Surrogate-model predictions

* 3C-silicon carbide in F4̄3m, vanadium hopping between interstitial positions, doubly positive: estimated HSE06 migration barrier 2.83 eV
* wurtzite AlN, Fe_Al-Fe_Al pair: surrogate HSE06 (remark: shallow levels aren't counted) E(-1/-2) − E_VBM 3.99 eV